Surrogate-model predictions

Task: estimate the surrogate r2SCAN result for Hfᵢ diffusion in fluorite-type calcium difluoride in Fm3̄m, cubic (+4 charge state).
Answer: migration barrier 2.86 eV